Machine-learning estimates, not calculations

Crystal & Symmetry & Case & Functional & Remark & Result \\
\hline
corundum (Al2O3) & - & nearest-neighbour pair of N at a site normally held by O and a single Re atom replacing Al & estimated HSE06 & shallow levels aren't counted & transition level above valence band (-1/-2) 7.26 eV \\
α-quartz SiO2 & - & nearest-neighbor pair of substitutional Se on the O sublattice and Be replacing a Si atom & estimated HSE06 & shallow levels aren't counted & thermodynamic -1/-2 level above the valence band 4.87 eV \\
monoclinic HfO2 & - & molybdenum at a hafnium site next to interstitial iron & ML-estimated HSE06 & shallow levels aren't counted & ε(-2/-3) − E_V 5.51 eV \\
C & Fd-3m & interstitial C next to interstitial Cl & estimated HSE06 & shallow levels aren't counted & 0/-1 level, VBM-referenced 3.82 eV \\
4H-SiC & - & Si_C substitution beside substitutional indium on the carbon sublattice & ML-estimated HSE06 & shallow levels aren't counted & 0/-1 ionization level above the VBM 1.92 eV \\
diamond cubic Si & - & Pd occupying one Si site and the O interstitial on neighbouring sites & ML-estimated HSE06 & shallow levels aren't counted & thermodynamic charge transition level (+1/0) from the valence band 0.14 eV \\
β-Ga2O3 & - & Cr_i interstitial beside a Hf atom occupying a Ga site & ML-estimated HSE06 & shallow levels aren't counted & transition level above valence band (+2/+1) 3.28 eV \\
HfZrO4 & Pc & La_Hf-Sb_Hf pair, an ordered alloy & ML-predicted HSE06 & shallow levels aren't counted & (+2/+1) level measured from the valence band maximum 0.47 eV \\
wurtzite AlN & P63mc & Ti on the Al sublattice in the first coordination shell of an interstitial Li atom & ML-estimated HSE06 & shallow levels aren't counted & 0/-1 level relative to the VBM 5.52 eV \\